# Predictions of a model fitted to DFT for known or invented materials (not first-principles results)

Compound, Symmetry, System, Theory, Remark, Result
monoclinic CaY2F8, Cm, "Li in an interstitial position (Li_{i}), in the growth limit that most favours this defect", ML-r²SCAN with HSE06 band edges, further charges may be stable, midgap formation energy -1.94 eV
orthorhombic CaZrB2(001), Amm2, -, ML-DFT-r2SCAN, -, meta-GGA (r2SCAN) adsorption energy for *F -3.08 eV
Ge (111) covered by ZrSi2, -, -, ML-r²SCAN with HSE06 band edges, this method failed a lab check, electron injection barrier 0.49 eV
Ba12BiTl7O32, P1, -, ML-DFT-r2SCAN, -, shear modulus μ 29.0 GPa
ScFe6Zn6, Immm, -, ML-DFT-r2SCAN, -, B_0 118 GPa
CaRuB, P4/nmm, -, ML-DFT-r2SCAN, -, intraband plasma frequency 3.39 eV
orthorhombic ordered Cd0.5Zn0.5S, Pmn21, native S interstitial (S_{i}), ML-r²SCAN+rVV10 with HSE06 band edges, further charges may be stable, transition level ε(0/+) measured from the VBM 0.50 eV
monoclinic MnFe4O8(20-1), C2/m, -, ML-DFT-r2SCAN, -, E_vac − E_VBM 6.69 eV
triclinic YGaMoO6(001), P-1, -, ML-DFT-r2SCAN, -, E_vac − E_VBM 7.51 eV
tetragonal LiIrGa5, P4/mmm, -, ML-DFT-r2SCAN, -, B_0 90 GPa
"NiTe2 (0001) on a GaAs (100) substrate, fit 2", -, -, ML-r²SCAN+rVV10, this method failed a lab check, interface separation energy 0.68 J m-2
monoclinic ordered In0.5Ga0.5Se, Pm, 300 K, ML-r²SCAN+rVV10, -, isotopically pure κ_ph 7.1 W/m-K
rhombohedral MgB, R-3m, -, ML-r²SCAN+rVV10, -, B_0 96 GPa
LiAgTcF6, P-31c, -, ML-DFT-r2SCAN, -, formation enthalpy -2.39 eV atom⁻¹
amorphous As23Ge18Sb59, -, -, ML-r²SCAN+D3, a learned potential made the glass, predicted energy gap excluding band tails 1.06 eV
rhombohedral HfTaV3Te7S3, R3m, -, ML-DFT-r2SCAN, -, formation enthalpy -0.75 eV atom⁻¹
tetragonal NiCu2Au5, P4/mmm, -, ML-DFT-r2SCAN, -, B_0 162 GPa
Cu(H) alloy at 500 K, -, -, ML-DFT-r2SCAN, -, ΔG_seg (bulk → GB) -0.22 eV
amorphous SiO2/HfO2 with an oxide layer of 75% Tc and 25% Ge, -, -, ML-DFT-r2SCAN, a learned potential made the glass; this method failed a lab check; the HfO2 is largely crystalline, ΔVt -0.160 V
monoclinic Cs2NaVS4, P21/m, -, ML-DFT-HSE06, -, high-frequency dielectric constant ε_∞ 3.69
cubic ordered Sr0.875Ca0.125, Fm-3m, -, ML-DFT-r2SCAN, -, predicted bandgap energy 0.00 eV
rhombohedral Ca2GaSbO6, R-3, "missing Ga atom (v_{Ga}), in the growth limit that most favours this defect", ML-r²SCAN with HSE06 band edges, further charges may be stable, midgap formation energy 4.15 eV
Ca2ZnN2 (001) grown on Ag2O (100), -, -, ML-r²SCAN+rVV10 with HSE06 band edges, -, VBO (Ca2ZnN2 − Ag2O) 0.91 eV
monoclinic Ba3ScAl7Ga2O18, P2/m, -, ML-DFT-r2SCAN, -, hole effective mass m_p* 8.3 mₑ